Formula; Method; Valence offset (film less substrate) [eV]
cubic Rb2TeCl6(110)/tetragonal SnO2(100) heterointerface; ML-r2SCAN+rVV10 with HSE06 band edges; 1.2